Output of a DFT surrogate for possibly hypothetical materials:

[ML-DFT-r2SCAN] orthorhombic Er4PbS7 (Pmn21, #31) (remark: without LO-TO splitting): top optical phonon = 333 cm-1
[ML-DFT-r2SCAN] rhombohedral CrMn3S6 (R-3, #148) (remark: without LO-TO splitting): top optical phonon = 334 cm-1
[ML-r2SCAN+rVV10] orthorhombic Br4InK (Pnna, #52) (remark: without LO-TO splitting): top optical phonon = 236 cm-1
[ML-r2SCANh] monoclinic AsNb7O28Sn8 (Cm, #8) (remark: without LO-TO splitting): top optical phonon = 916 cm-1
[ML-DFT-r2SCAN] monoclinic Ba4CuN3 (P2/c, #13) (remark: without LO-TO splitting): top optical phonon = 584 cm-1
[ML-DFT-r2SCAN] KNbB2O6 (C2/c) (remark: without LO-TO splitting): top optical phonon = 1360 cm-1
[ML-DFT-r2SCAN] hexagonal AsFO4V (P63/m, #176) (remark: without LO-TO splitting): top optical phonon = 1008 cm-1
[ML-r2SCAN+U] orthorhombic BiCoLuO4 (Cmm2, #35) (remark: without LO-TO splitting): top optical phonon = 621 cm-1
[ML-r2SCAN+U] triclinic Co3F10FeZn (P-1, #2) (remark: without LO-TO splitting): top optical phonon = 503 cm-1
[ML-DFT-r2SCAN] tetragonal Cs2Se2Sr (I4/mmm, #139) (remark: without LO-TO splitting): top optical phonon = 179 cm-1
[ML-DFT-r2SCAN] hexagonal C5Cd3Mo6 (P-6m2, #187) (remark: without LO-TO splitting): top optical phonon = 745 cm-1
[ML-DFT-r2SCAN] tetragonal O14Sb2Sc3Y3 (P-4m2, #115) (remark: without LO-TO splitting): top optical phonon = 787 cm-1
[ML-DFT-r2SCAN] monoclinic Al4InNiSe8 (P21/c, #14) (remark: without LO-TO splitting): top optical phonon = 425 cm-1
[ML-DFT-r2SCAN] cubic CeHfO16Th6 (F-43m, #216) (remark: without LO-TO splitting): top optical phonon = 626 cm-1
[ML-DFT-r2SCAN] tetragonal Ga2N4SnZn (P-42m, #111) (remark: without LO-TO splitting): top optical phonon = 673 cm-1
[ML-DFT-r2SCAN] orthorhombic BClN2Sn2 (Pnma, #62) (remark: without LO-TO splitting): top optical phonon = 1618 cm-1
[ML-r2SCANh] rhombohedral As6Fe6Hf2Pr3Ti4 (R3m, #160) (remark: without LO-TO splitting): top optical phonon = 314 cm-1
[ML-DFT-r2SCAN] triclinic Cu4FeLa4O13Rh (P-1, #2) (remark: without LO-TO splitting): top optical phonon = 631 cm-1
[ML-DFT-HSE06] MgThO3 (Pnma) (remark: without LO-TO splitting): top optical phonon = 664 cm-1
[ML-r2SCAN+U] orthorhombic CrErO3 (Pnma, #62) (remark: without LO-TO splitting): top optical phonon = 706 cm-1
[ML-DFT-r2SCAN] KSO2Br (Pmmn) (remark: without LO-TO splitting): top optical phonon = 1182 cm-1
[ML-DFT-r2SCAN] tetragonal Gd8O21Sr5Zn4 (I4/m, #87) (remark: without LO-TO splitting): top optical phonon = 600 cm-1
[ML-r2SCAN+rVV10] orthorhombic Au2BaHfTe4 (Pbcn, #60) (remark: without LO-TO splitting): top optical phonon = 185 cm-1
[ML-DFT-r2SCAN] triclinic AsBiCa8Ir4O24 (P-1, #2) (remark: without LO-TO splitting): top optical phonon = 754 cm-1
[ML-DFT-r2SCAN] tetragonal Ge6SnTa4Zn (I4mm, #107) (remark: without LO-TO splitting): top optical phonon = 261 cm-1
[ML-r2SCANh] Rb3Li2NbN10 (C2/m) (remark: without LO-TO splitting): top optical phonon = 1896 cm-1
[ML-r2SCAN+rVV10] orthorhombic CsEr3Se5 (Pnma, #62) (remark: without LO-TO splitting): top optical phonon = 221 cm-1
[ML-r2SCANh] monoclinic Ga2O4Sr (P21/c, #14) (remark: without LO-TO splitting): top optical phonon = 798 cm-1
[ML-DFT-r2SCAN] orthorhombic C2N4SrZn (Pbca, #61) (remark: without LO-TO splitting): top optical phonon = 2168 cm-1
[ML-DFT-r2SCAN] monoclinic Cs2EuF6Rb (P21/c, #14) (remark: without LO-TO splitting): top optical phonon = 443 cm-1
[ML-DFT-r2SCAN] rhombohedral GeK6Nb12O37Ti (R-3c, #167) (remark: without LO-TO splitting): top optical phonon = 928 cm-1
[ML-DFT-r2SCAN] rhombohedral MgN2Si (R-3m, #166) (remark: without LO-TO splitting): top optical phonon = 799 cm-1